Surrogate-model predictions

{"compound": "Al(111) on B-ended Ta2B(001) (CuAl2 structure)", "method": "surrogate r²SCAN+rVV10", "remark": "this method has passed no lab check, and failed one on pairs that react", "work of interfacial separation per unit area [J m-2]": 3.1}
{"compound": "P63/mmc Nb4AlC3(0001) on Cmcm BaPdS2(110)", "method": "surrogate r²SCAN+rVV10", "remark": "this method failed a lab check: work of separation", "interface separation energy [J m-2]": 2.6}
{"compound": "V8N(110) [P42/mnm]/Co2MnSn(100) [Fm-3m] stack", "method": "surrogate r²SCAN+rVV10", "interface separation energy [J m-2]": 4.9}
{"compound": "NbIr3(111) [Pm-3m]/AlB2(0001) [P6/mmm] stack", "method": "surrogate r²SCAN+rVV10", "interface separation energy [J m-2]": 4.9}
{"compound": "TaNi3(010) [Pmmn]/NbPd3(112) [I4/mmm] stack", "method": "surrogate r²SCAN+rVV10", "interface separation energy [J m-2]": 4.2}
{"compound": "CoB(210) [Pnma]/Zr(0001) [P63/mmc] stack", "method": "surrogate r²SCAN+rVV10", "interface separation energy [J m-2]": 4.6}
{"compound": "interface between Sr(001) and Si-terminated FeSi-structured CoSi(111)", "method": "surrogate r²SCAN+rVV10", "remark": "this method has passed no lab check, and failed one on pairs that react", "work of interfacial separation per unit area [J m-2]": 2.3}
{"compound": "Ni3Si(100) [Pm-3m]/Hf2Te(001) [C2/m] stack", "method": "surrogate r²SCAN+rVV10", "interface separation energy [J m-2]": 2.8}